hexagonal MgSnSr in P63mc by ML-r2SCAN → resistivity ρ at 300 K 53 μΩ·cm
hexagonal Bi12Co16Y5Zr3 in P-62m by ML-PBEsol → resistivity ρ at 300 K 134 μΩ·cm
La5Ge3 in P63/mcm by ML-r2SCAN → resistivity ρ at 300 K 233 μΩ·cm
monoclinic Ho3Pt6Sc10Ti2 in P21/m by ML-r2SCAN → resistivity ρ at 300 K 199 μΩ·cm